Source of all values: a machine-learned model estimating the named method's output, not calculations or measurements. Some random noise has been added.

The binding energy obtained with ML-HSE06 for the first-neighbour pair formed by the W-on-Sn substitution and the Sr_Sn substitutional defect in SnO (remark: all defects neutral) is 0.0 eV.
Note on zinc-blende InP containing Si occupying one P site and Se substituting for P as nearest neighbours: binding energy (neutral pair relative to its separate neutral parts, positive if bound) with ML-HSE06 is about 1.32 eV.
The ML-r2SCAN functional places the film-substrate work of separation (including relaxation, with the impurity remaining on the surface where it is more stable) for Sb(0001) bonded to Si-ended CoSi(111) (FeSi structure) with an amount of C equivalent to 0.44 ML in between (remark: not checked against measurements) at about 1.0 J/m².
This section concerns NiSi (MnP type) on SiGe(110) with an extra Ta atom between lattice sites at the interface (remark: an idealized interface), whose dopant segregation energy in ML-r2SCAN is -2.71 eV.
Note on amorphous Al0.9Mg0.1O1.45 on SiGe(001) with the Mo interstitial at the interface (remark: an idealized interface; a learned potential made the glass): bulk-to-interface segregation energy with ML-r2SCAN is -0.5 eV.
With ML-r2SCAN, the work of adhesion (energy per area to part the interface into relaxed surfaces, leaving the impurity where the energy is lower) for Zn(0001) on TaB(111) (CrB structure) with H impurities at 4.9e14 cm⁻² between them (remark: not checked against measurements) is 1.65 J/m².
Based on ML-HSE06, the defect-defect binding energy for F at an interstitial site paired with substitutional Sn on the B site at nearest-neighbour distance in BAs (F-43m) (remark: all defects neutral) is estimated at 1.11 eV.
For the segregation energy (negative when the best interface site is more stable than a site inside the semiconductor) of B occupying one Si site at an interface site in the NbCrN/Si(001) stack (remark: an idealized interface), ML-r2SCAN yields -1.1 eV.
The table lists the ML-HSE06 neutral complex binding energy for a defect pair in SiGe, ordered as zinc blende (the real alloy is random) with the Cu interstitial next to Ca occupying one Si site as 1.92 eV.
